{"compound": "(031) Sr3Ir4Sn4 surface", "space_group": "No. 71", "method": "ML-r2SCAN", "workfunction [eV]": 3.32}
{"compound": "ordered K1.5Na1.5U4O12", "space_group": "No. 3", "method": "ML-r2SCAN, quasi-harmonic to first order", "direction-averaged linear expansion coefficient αL(300 K) computed with the r2SCAN functional [ppm/K]": 8.5}